Estimated by a model fitted to DFT

Formula & Method & Remark & Interface separation energy [J m-2] \\
\hline
hexagonal AlN (0001)A/trigonal MgO₂H₂ (0001) interface & ML-r²SCAN+rVV10 & - & 0.66 \\
cubic FeNi₃ (110)/cubic Fe (110) interface & ML-r²SCAN+rVV10 & - & 4.63 \\
antifluorite Ir₂P (111)/orthorhombic TcP₃ (100) interface & ML-r²SCAN+rVV10 & this method failed a lab check: work of separation & 2.92 \\
R-3m PtCoO2(0001) on Fm-3m YSe(100) & ML-r²SCAN+rVV10 & - & 4.48 \\